Task: estimate the ML-HSE06 result for Nb2SbSe2 (Pnnm).
Answer: estimated energy band gap 0.00 eV

Task: estimate the ML-HSE06 result for AuCu4Ca2As3 (P-4m2).
Answer: estimated energy band gap 0.00 eV

Task: estimate the ML-GW (G₀W₀@r²SCAN) result for RbZr2Sb3O12 (R-3c).
Answer: estimated energy band gap 6.03 eV

Q: What does ML-HSE06 give for MoDy6O12 (R-3) (remark: 4f levels left out)?
A: The estimated energy band gap is 3.51 eV.

Q: What does ML-HSE06 give for lithium orthothioborate (R3c)?
A: The estimated energy band gap is 4.11 eV.

Q: What does ML-HSE06 give for CoLa2Ca2 (P4/mmm)?
A: The estimated energy band gap is 0.00 eV.

Task: estimate the ML-HSE06 result for TaLaBaO5 (P-1).
Answer: estimated energy band gap 5.09 eV

Task: estimate the ML-HSE06 result for Zn2InRuO6 (C2/c).
Answer: estimated energy band gap 2.38 eV

Task: estimate the ML-HSE06 result for Sr2AlTiGe2O9F (P1).
Answer: estimated energy band gap 5.01 eV

Q: What does ML-HSE06 give for GaCdON (Pca21)?
A: The estimated energy band gap is 1.64 eV.

Q: What does ML-DD-RSH-CAM with spin-orbit coupling give for NbAuS4 (P-1)?
A: The estimated energy band gap is 0.98 eV.

Q: What does ML-HSE06 give for BeBa2Sb2 (Pnma)?
A: The estimated energy band gap is 0.80 eV.

Task: estimate the ML-HSE06 result for Al6CsSi2F27 (P-6m2).
Answer: estimated energy band gap 9.45 eV

Q: What does ML-HSE06 give for ZrMnCu2S4 (I-42m)?
A: The estimated energy band gap is 2.32 eV.

Task: estimate the ML-PBE0 result for Ca3ZnTi8F40 (Cm).
Answer: estimated energy band gap 7.12 eV

Q: What does ML-HSE06 give for Ca7CoAs16 (P1)?
A: The estimated energy band gap is 0.26 eV.